Machine-learning estimates, not calculations

Compound, Case, Functional, Remark, Result
bulk hexagonal BN, indium on the boron site beside a B_N substitution, estimated HSE06, shallow levels aren't counted, -1/-2 thermodynamic level (from VBM) 4.52 eV
alpha-Al2O3, Be on Al's site next to interstitial C, ML-estimated HSE06, shallow levels aren't counted, position of the +1/0 level above the VBM 3.42 eV